A fitted model's guesses for real and hypothetical materials (not first-principles results):

formula	space group	case	method	remark	result
Al$_{2}$AsP	R3m	arsenic–aluminum anti-site defect pair, charge: 0	ML-r2SCAN meta-GGA	-	E$_{f}$ (close antisite pair) 3.21 eV
LiZr$_{2}$Rh$_{2}$CuSn$_{2}$	R3m	-	ML-r2SCAN+rVV10	-	shear elastic modulus 47.1 GPa
CsSiAsTe	P-1	(001) surface	ML-r2SCAN+rVV10	-	specific surface energy 0.18 J m⁻²
non-crystalline Al$_{0.59}$Ge$_{0.22}$Zr$_{0.19}$O$_{1.705}$	-	-	ML-r2SCAN meta-GGA	a learned potential made the glass	static relative permittivity 11.0